Estimates for ideal, clean interfaces

| formula | theory | remark | interfacial work of separation [J/m^2] |
|---|---|---|---|
| orthorhombic CrB (010)/cubic CsCl (100) interface | ML-predicted r2SCAN+rVV10 | this method failed a lab check: work of separation | 0.7 |
| cubic Fe4N (100)/tetragonal CuAl2 (211) interface | ML-predicted r2SCAN+rVV10 | - | 3.9 |
| orthorhombic Cu3PSe4 (010)/trigonal SrMg2As2 (0001) interface | ML-predicted r2SCAN+rVV10 | - | 0.6 |
| cubic ScAl3 (110)/tetragonal BaMoO4 (001) interface | ML-predicted r2SCAN+rVV10 | this method failed a lab check: work of separation | 1.2 |
| I41md NbAs(001) on Fd-3m YRh2(110) | ML-predicted r2SCAN+rVV10 | - | 4.2 |
| Au(111) on LiAlO2(100) (γ-LiAlO2 structure) | ML-predicted r2SCAN+rVV10 | this method failed a lab check: a work of adhesion's change between two substrates | 0.5 |
| P-3m1 Ta2C(0001) on Fm-3m NaF(100) | ML-predicted r2SCAN+rVV10 | this method failed a lab check: work of separation | 0.4 |
| ZrSi (210) with a Zr (0001) overlayer | ML-predicted r2SCAN+rVV10 | this method has passed no lab check, and failed one on pairs that react | 3.6 |
| trigonal CaMg2Sb2 (0001)/cubic HoN (100) interface | ML-predicted r2SCAN+rVV10 | - | 0.9 |
| rhombohedral Pt2Te3 (0001)/orthorhombic TaVO5 (010) interface | ML-predicted r2SCAN+rVV10 | this method failed a lab check: work of separation | 0.3 |
| cubic PrMg (110)/rhombohedral RbSmO2 (10-14) interface | ML-predicted r2SCAN+rVV10 | this method failed a lab check: work of separation | 0.9 |
| monoclinic SrBiO3 (010)/cubic SrZrO3 (110) interface | ML-predicted r2SCAN+rVV10 | - | 2.5 |
| tetragonal Si3Ge (110) [diamond structure (100)]/orthorhombic Sr2Nb2O7 (010) interface | ML-predicted r2SCAN+rVV10 | - | 0.8 |
| Cmcm ScGe2(021) on I41md NbP(101) | ML-predicted r2SCAN+rVV10 | - | 2.7 |
| cubic Ir3Ge7 (100)/cubic LaMg2 (100) interface | ML-predicted r2SCAN+rVV10 | - | 2.8 |
| cubic LiGa (100)/cubic NaF (100) interface | ML-predicted r2SCAN+rVV10 | this method failed a lab check: work of separation | 0.6 |
| P41212 TeO2(110) on I41/a SrZnF4(112) | ML-predicted r2SCAN+rVV10 | - | 0.6 |
| hexagonal La (0001)/orthorhombic Ni2Si (001) interface | ML-predicted r2SCAN+rVV10 | - | 3.4 |
| trigonal CaCd2As2 (10-11)/tetragonal AuBr (001) interface | ML-predicted r2SCAN+rVV10 | - | 0.3 |
| I4/mmm Sr3Ti2O7(001) on F-43m AlAs(110) | ML-predicted r2SCAN+rVV10 | - | 1.1 |
| W (100) (Im-3m)/hexagonal Ru2B3 (10-10) interface | ML-predicted r2SCAN+rVV10 | - | 5.8 |
| tetragonal Ta2Ni (110)/tetragonal Ta2B (211) interface | ML-predicted r2SCAN+rVV10 | - | 5.4 |
| MgF2 (100) with an Au (001) overlayer | ML-predicted r2SCAN+rVV10 | this method failed a lab check: a work of adhesion's change between two substrates | 0.4 |
| rhombohedral Ni3S2 (10-11)/trigonal Si3N4 (10-10) interface | ML-predicted r2SCAN+rVV10 | this method failed a lab check: work of separation | 1.3 |
| Pnma SnS(100) on Fm-3m SrS(100) | ML-predicted r2SCAN+rVV10 | - | 0.4 |
| Hf(0001) on Si2N2O(010) (sinoite structure) | ML-predicted r2SCAN+rVV10 | this method failed its lab check | 3 |
| cubic FeNi3 (100)/cubic Cs2TeCl6 (100) interface | ML-predicted r2SCAN+rVV10 | this method failed a lab check: work of separation | 0.4 |
| Fm-3m Al(111) on P6/mmm LaGa2(0001) | ML-predicted r2SCAN+rVV10 | - | 2.1 |
| cubic YH2 (111)/orthorhombic Ca2SnO4 (010) interface | ML-predicted r2SCAN+rVV10 | this method failed a lab check: work of separation | 2.3 |
| cubic Ag (111)/tetragonal TiAlN2 (001) [rock salt (100)] interface | ML-predicted r2SCAN+rVV10 | - | 1.8 |
| cubic C (110)/rhombohedral BaNiF6 (10-10) interface | ML-predicted r2SCAN+rVV10 | - | 0.9 |
| tetragonal K2UO4 (001)/tetragonal BaTiO3 (100) interface | ML-predicted r2SCAN+rVV10 | - | 0.7 |